Machine-learning estimates, not calculations

bixbyite Y2O3, Hf substituting for Y directly beside Ti at a site normally held by Y | ML-predicted HSE06 (remark: shallow levels aren't counted) | -1/-2 thermodynamic level (from VBM) 5.66 eV
wurtzite ZnO (P63mc), Y at a site normally held by Zn and one Si atom in place of a host O atom side by side | ML-predicted HSE06 (remark: shallow levels aren't counted) | transition level above valence band (+2/+1) 0.7 eV
HfZrO4 (Pc), Sr_Hf-Ti_Hf complex, an ordered alloy | ML-predicted HSE06 (remark: shallow levels aren't counted) | ε(+1/0) above the valence band maximum 0.64 eV
4H-SiC (P63mc), Mg substituting for C with O occupying one C site as its nearest neighbour | ML-estimated HSE06 (remark: shallow levels aren't counted) | transition level for +2/+1 relative to the VBM 0.79 eV
α-quartz SiO2, nearest-neighbour configuration of an extra O atom between lattice sites and interstitial Cu | surrogate HSE06 (remark: shallow levels aren't counted) | +2/+1 ionization level above the VBM 0.74 eV
sinoite (Si2N2O), V_N-Co_i complex | ML-estimated HSE06 (remark: shallow levels aren't counted) | transition level above valence band (+3/+2) 0.05 eV
β-Si3N4, Hf on Si's site next to interstitial Fe | surrogate HSE06 (remark: shallow levels aren't counted) | thermodynamic charge transition level (-1/-2) from the valence band 4.83 eV
bixbyite In2O3 (Ia-3), Al on In's site next to interstitial N | ML-estimated HSE06 (remark: shallow levels aren't counted) | transition level above valence band (+2/+1) 1.44 eV
zinc-blende InP, Nb occupying one In site adjacent to Li on the In sublattice | estimated HSE06 (remark: shallow levels aren't counted) | 0/-1 level, VBM-referenced 1.28 eV
molybdenite (MoS2) (P63/mmc, #194), vanadium interstitial adjacent to Nb incorporated on the Mo sublattice | estimated hybrid DFT (HSE06) (remark: shallow levels aren't counted) | trap level Et − Ev (+1/0) 1.23 eV
diamond (C), Pt_C-Be_i complex | ML-HSE06 (remark: shallow levels aren't counted) | transition level above valence band (+2/+1) 0.13 eV
β-Ga2O3, Cu on Ga's site next to I on O's site | ML-estimated HSE06 (remark: shallow levels aren't counted) | energy of the +4/+3 transition above the valence band top 0.69 eV
zinc-blende GaP, complex of La substituting for Ga and Li in place of one Ga atom | ML-HSE06 (remark: shallow levels aren't counted) | transition level above valence band (-1/-2) 0.68 eV
wurtzite AlN (P63mc), nearest-neighbour configuration of one H atom in an interstitial position and a single Ga atom replacing N | ML-HSE06 (remark: shallow levels aren't counted) | ε(+5/+3) − E_V 0.28 eV
HfO2 (Pca21), Nb on Hf's site next to Ti on Hf's site | ML-estimated HSE06 (remark: shallow levels aren't counted) | energy of the -2/-3 transition above the valence band top 5.32 eV
A-type La2O3, Al_La-Si_La pair | ML-predicted HSE06 (remark: shallow levels aren't counted) | +2/+1 level relative to the VBM 0.67 eV
rutile SnO2 (P42/mnm), one Ga atom in place of a host Sn atom adjacent to the Li-on-Sn substitution | ML-HSE06 (remark: shallow levels aren't counted) | transition level above valence band (+1/0) 0.52 eV
periclase (MgO), Ga substituting for Mg directly beside Zr occupying one Mg site | surrogate HSE06 (remark: shallow levels aren't counted) | transition level above valence band (0/-1) 6.04 eV
bixbyite Sc2O3, single Re atom replacing Sc and S substituting for O on neighbouring sites | ML-estimated HSE06 (remark: shallow levels aren't counted) | transition level above valence band (0/-1) 4.86 eV
germanium, substitutional P on the Ge site and an interstitial Mn atom side by side | ML-predicted HSE06 (remark: shallow levels aren't counted) | thermodynamic charge transition level (+1/0) from the valence band 0.61 eV
hexagonal GaN, Fe on Ga's site next to Hf on Ga's site | ML-estimated HSE06 (remark: shallow levels aren't counted) | ε(+1/0) − E_V 2.14 eV
α-Al2O3, Si at a site normally held by Al next to Fe occupying one Al site | ML-predicted HSE06 (remark: shallow levels aren't counted) | position of the -1/-2 level above the VBM 7.15 eV
cuprite Cu2O, single Re atom replacing Cu paired with Si occupying one Cu site at nearest-neighbour distance | ML-HSE06 (remark: shallow levels aren't counted) | location of ε(+1/0) above the valence band edge 1.58 eV
bulk hexagonal BN, Li_B-N_B pair | ML-predicted HSE06 (remark: shallow levels aren't counted) | thermodynamic charge transition level (0/-1) from the valence band 2.49 eV
Si-I, 1NN complex of Ag on the Si sublattice with Sb on the Si sublattice | ML-HSE06 (remark: shallow levels aren't counted) | thermodynamic 0/-1 level above the valence band 0.79 eV
monoclinic ZrO2, C_O substitution next to In at a Zr site | surrogate HSE06 (remark: shallow levels aren't counted) | energy of the +1/0 transition above the valence band top 3.21 eV
tetragonal SrTiO3 (I4/mcm), Al on Ti's site next to interstitial Cu | surrogate HSE06 (remark: shallow levels aren't counted) | +2/+1 thermodynamic level (from VBM) 0.63 eV
fluorite CaF2, single F vacancy next to the Sn-on-Ca substitution | surrogate HSE06 (remark: shallow levels aren't counted) | transition level above valence band (0/-1) 7.53 eV
zinc-blende GaAs (F-43m), nearest-neighbour pair of the Cl_i defect and Be occupying one Ga site | surrogate HSE06 (remark: shallow levels aren't counted) | thermodynamic 0/-1 level above the valence band 1.09 eV
zinc-blende BAs, substitutional Ni on the B sublattice beside a Li atom occupying a B site | surrogate HSE06 (remark: shallow levels aren't counted) | location of ε(0/-1) above the valence band edge 0.56 eV
cubic CeO2, I on O's site next to a vacancy of O | ML-predicted HSE06 (remark: shallow levels aren't counted) | location of ε(+3/+1) above the valence band edge 2.84 eV
alpha-BeO, B_Be-Si_O pair | ML-estimated HSE06 (remark: shallow levels aren't counted) | transition level above valence band (+7/+5) 0.64 eV